Estimates, from a fitted model

# ML-estimated band-gap energy [electron volts]; ML-estimated Youngs modulus [GPa]; ML-estimated temperature of fusion [K]
KEuMnS3 | 1.38, 45.8, 1277
K3Tb6Cu3Sn3Se17 | 1.25, 52, 1269
Cu1.9Li0.1GeSe3 | 1.03, 58, 952
Cu3Nb2S9 | 1.78, 45.0, 1062
CuLa2SeO6 | 2.38, 107, 1620
TePb2Se0.3S0.7 | 0.37, 63, 1153
NaYSe2 | 3.23, 65, 1698
AgAlSiS4 | 3.63, 56, 1177
Cs5LiTi6Se27 | 1.27, 27.6, 895
Sm1.88Nd0.12O3 | 4.90, 152, 2440
Ba4In3Se8I | 2.30, 43.3, 1324
Ba0.38Sr0.62SiO3 | 6.56, 106, 1801
Sr6H12Ge6O24 | 5.37, 87, 1206
Na0.98K0.02F | 10.91, 71, 1214
Ce(GaS2)3 | 2.27, 67, 1452
Tl2Be3Te4 | 1.72, 44.6, 1126
YCrGa2Ag2S7 | 1.80, 68, 1283
Nb2P2PbO9 (space group Cmc21) | 3.22, 103, 1292
Zn2NbScO6 (space group R3) | 3.94, 196, 1840
RbZn2LaCl2O3 | 5.01, 54, 1254
As1.6P0.4Se5 | 1.75, 23.2, 536
Sr0.1La4Ba0.9Ti4O15 | 3.85, 197, 1937
Ba3Co2O6 | 1.04, 108, 1598
TlTbP1.98Ta0.02S7 | 2.56, 34.8, 1054
CaAlHoTe4 | 1.40, 42.9, 1344
Cs0.95Tl0.05SnI3 | 1.31, 19.3, 723
EuAs0.96P0.04O4 | 3.35, 122, 1578
MgHgS0.8Te1.2 (space group R3m) | 1.16, 37.7, 1119
AuSbSe4 | 0.89, 35.8, 788
H2PbGe4S4N4 | 2.53, 63, 998
ZrP2O6F2 | 6.13, 78, 1129
NaSc0.95Zr0.05Te2 | 1.29, 52, 1467